Surrogate-model predictions

Task: estimate the ML-estimated HSE06 hybrid DFT result for Ca on Hf's site next to interstitial N in monoclinic HfO2 in P21/c (remark: shallow levels aren't counted).
Answer: transition level above valence band (-3/-5) 4.14 eV